Estimates, from a fitted model

compound | ML-estimated cell parameter a [Å]
CeSbTe$_{0.97}$S$_{0.03}$ (space group P4/nmm): 4.46
lithium chlorate (space group R3m): 5.78
Ba$_{2}$LaSbS$_{6}$ (space group Fm-3m): 9.6
Nb$_{2}$N$_{0.2}$As$_{0.8}$C (space group P6$_{3}$/mmc): 3.25
CeRhIn$_{4.73}$Sn$_{0.27}$ (space group P4/mmm): 4.63
Zn0.3CrFeCu0.7O4 (space group Fd-3m): 8.4
Mg$_{0.88}$V$_{3}$Ni$_{0.12}$ (space group Pm-3n): 6.5
SbTe (space group Fm-3m): 5.36
GdS$_{0.9292}$Cd$_{0.0808}$O$_{0.015}$ (space group Fm-3m): 7.2
Y(GeOs)$_{2}$ (space group I4/mmm): 4.11
CePt$_{2}$ (space group Fd-3m): 8.0
GdB2 (space group P6/mmm): 3.37
AlPbCu$_{2}$ (space group Fm-3m): 6.5
P$_{2}$O$_{2}$GeN$_{2}$ (space group P-3m1): 8.2
LiSn$_{4}$Nb (space group I4/mcm): 6.4
ZnCdSn2As4 (space group I-4): 5.92
Yb2Ir (space group P63/mmc): 6.8
BaCuBi$_{0.06}$Sb$_{0.94}$ (space group P6$_{3}$/mmc): 4.63
ClCoO (space group R-3): 4.31
GdPt$_{3}$C$_{2}$ (space group P6/mmm): 4.83
Cs$_{0.81}$Li$_{0.19}$Ru$_{4}$O$_{8}$ (space group I4/m): 9.9
EuIn (space group Pm-3m): 4.10
Cu$_{3}$Sb$_{0.5}$As$_{0.5}$S$_{4}$ (space group I-42m): 5.48
tetragonal Al1.95CuB0.05 (space group I4/mcm, tetragonal): 6.8
Sc$_{0.84}$V$_{0.16}$N$_{0.81}$O$_{0.16}$ (space group Fm-3m): 5.87
Gd$_{3}$Si$_{4}$Ge$_{10}$Rh$_{29}$ (space group P4/nmm): 8.1
CaSi3C (space group I4mm): 4.26
Mg2CuNiO4 (space group Fm-3m): 4.34